At the ML-r2SCAN with hybrid band edges level, a-Al0.5Hf0.5O1.5N0.17/AlGaAs2 (remark: a learned potential made the glass; this method failed a lab check) shows a CBO (barrier for electrons) of 1.3 eV.

At the ML-r2SCAN with hybrid band edges level, amorphous Zr0.6Al0.4O1.8 on monolayer WSe2 (remark: a learned potential made the glass; this method failed a lab check) shows a CBO (barrier for electrons) of 1.2 eV.

At the ML-r2SCAN with hybrid band edges level, a-Sn0.9Ge0.1O2/monolayer WSe2 (remark: a learned potential made the glass; this method failed a lab check) shows a CBO (barrier for electrons) of -1.8 eV.

At the ML-r2SCAN with hybrid band edges level, amorphous AlNbO4 on Si (remark: a learned potential made the glass; this method failed a lab check) shows a CBO (barrier for electrons) of 0.5 eV.

According to ML-r2SCAN with hybrid band edges, amorphous Lu2O3 on 4H-SiC (remark: a learned potential made the glass; this method failed a lab check) has a CBO (barrier for electrons) of -0.1 eV.

At the ML-r2SCAN with hybrid band edges level, a-LaN/monolayer MoS2 (remark: a learned potential made the glass; this method failed a lab check) shows a CBO (barrier for electrons) of 1.6 eV.

According to ML-r2SCAN with hybrid band edges, amorphous Y0.5Ti0.5O1.27N0.32 on Ge (remark: a learned potential made the glass; this method failed a lab check) has a CBO (barrier for electrons) of 1.6 eV.

According to ML-r2SCAN with hybrid band edges, a-Lu0.7P0.3O1.8/GaN (remark: a learned potential made the glass; this method failed a lab check) has a CBO (barrier for electrons) of 2.7 eV.